Rough figures, taken from calculations and perturbed at random.

Property: solute-vacancy binding energy (positive when binding is favorable); system: Cu migration by the vacancy mechanism in Ru (P63/mmc, hcp, on Ru's site, paired with a vacancy of Ru); approximate r²SCAN value: about 0.30 eV.
For reference, the approximate r²SCAN solute-vacancy binding energy (positive when binding is favorable) for Ta migration by the vacancy mechanism in Ir (Fm-3m, fcc, on Ir's site, paired with a vacancy of Ir) is -0.11 eV.
System: Ti migration by the vacancy mechanism in Ta (Im-3m, bcc, on Ta's site, paired with a vacancy of Ta); functional: approximate r²SCAN; solute-vacancy binding energy (positive when binding is favorable): 0.18 eV.
In the approximate r²SCAN description of vacancy-assisted diffusion of substitutional tin on gold sites in Au (gold), the solute-vacancy binding energy (positive when binding is favorable) is 0.16 eV.
The table lists the approximate r²SCAN solute-vacancy binding energy (positive when binding is favorable) for Ag migration by the vacancy mechanism in Nb (Im-3m, bcc, on Nb's site, paired with a vacancy of Nb) as about 0.21 eV.
The entry for vacancy-assisted diffusion of substitutional magnesium on aluminum sites in Al (aluminum) records the approximate r²SCAN solute-vacancy binding energy (positive when binding is favorable) as 0.07 eV.
The approximate r²SCAN result for the solute-vacancy binding energy (positive when binding is favorable) of Mg migration by the vacancy mechanism in W (Im-3m, bcc, on W's site, paired with a vacancy of W) is 0.16 eV.
In the approximate r²SCAN description of vacancy-assisted diffusion of substitutional tungsten on aluminum sites in Al (aluminum), the solute-vacancy binding energy (positive when binding is favorable) is 0.17 eV.
Property: solute-vacancy binding energy (positive when binding is favorable); system: vacancy-assisted diffusion of substitutional aluminum on tungsten sites in W (tungsten); approximate r²SCAN value: about 0.30 eV.
Property: solute-vacancy binding energy (positive when binding is favorable); system: vacancy-assisted diffusion of substitutional indium on aluminum sites in Al (aluminum); approximate r²SCAN value: about 0.23 eV.
Approximate r²SCAN solute-vacancy binding energy (positive when binding is favorable) for vacancy-assisted diffusion of substitutional rhenium on copper sites in Cu (copper) (remark: The lowest form has the vacancy as far from the guest as the definition allows, so they may repel, and be kept together only by the definition): about 0.03 eV.
Estimated solute-vacancy binding energy (positive when binding is favorable) for Nb migration by the vacancy mechanism in Ag (Fm-3m, fcc, on Ag's site, paired with a vacancy of Ag) (approximate r²SCAN): 0.0 eV.
For vacancy-assisted diffusion of substitutional tantalum on copper sites in Cu (copper), approximate r²SCAN gives the solute-vacancy binding energy (positive when binding is favorable) as 0.13 eV.
Within the approximate r²SCAN approximation, the solute-vacancy binding energy (positive when binding is favorable) for vacancy-assisted diffusion of substitutional magnesium on tantalum sites in cubic Ta (tantalum) (Im-3m, cubic, bcc) takes the value about 0.27 eV.
